These calculated values have been blurred a little, so none is exact.

When a fcc Au(110)/perovskite YScO₃(001) stack (remark: this method failed a lab check: work of separation) is treated with approximate r²SCAN+rVV10, the work of separation is 0.83 J/m2.
In the case of Mg replacing Al or Ga at the interface of Al₀.₅Ga₀.₅As grown on GaAs(001) (1.56×10¹⁴ atoms/cm²), the relative energy (Ga site in bulk-like GaAs vs. main interface site) from approximate HSE06 is -0.06 eV.
The table lists the approximate r2SCAN lowest energy found relative to the nearest-neighbour configuration for defects 4.52 Å apart in charge state -2 for a defect pair of C at the O position and Ge at the Zr position in monoclinic ZrO₂ as 1.12 eV.
Checked the approximate r²SCAN+rVV10 with HSE06 band edges Ec(PtTeS) - Ec(CdPSe₃) for PtTeS on CdPSe3 and got about -1.2 eV.
At the approximate HSE06 level, the 3D migration energy barrier Em for V_B-mediated Sn_B diffusion in zinc-blende BAs (doubly negative) (remark: The r2SCAN search in 216 sites also met a path whose top is at only about 3.6 eV) is 3.82 eV.
The approximate HSE06 data give the binding energy Eb (positive if bound) for neutral pair from neutral constituents for a defect pair of As at the Si position and a F interstitial defect in 4H-SiC as 3.9 eV.
System: substitutional B on Si site 3 (4 Ti and 2 Si neighbors) in layer 1 of the a-Ti₀.₅₀(Si,Ge)0.50/Si₀.₅Ge₀.₅ interface (sample 6); functional: approximate r²SCAN (VASP, relaxed); segregation energy relative to the bulk: 0.04 eV.
In approximate HSE06, the binding energy Eb (positive if bound) for F_O• + N_O• -> (F_O–N_O)•• associated with a defect pair of F at the O position and N at the O position in zircon (ZrSiO₄) is about -0.48 eV.
Our approximate r2SCAN estimate of the binding energy Eb (positive if bound) for Cl_O• + Zn_Al× -> (Cl_O–Zn_Al)• for Cl on O's site next to Zn on Al's site in α-Al2O3 (R-3c) is 0.71 eV.
